Neural-network predictions for materials that may not exist (not simulated directly)

| Compound | Space group | Case | Method | Ionisation energy [eV] |
|---|---|---|---|---|
| CsTeON4H | P-1 | (011) surface, from the bulk band edges | ML-DFT-r2SCAN | 5.15 |
| Ag2P7(1 3 1) surface | No. 12 | from the bulk band edges | ML-DFT-r2SCAN | 5.10 |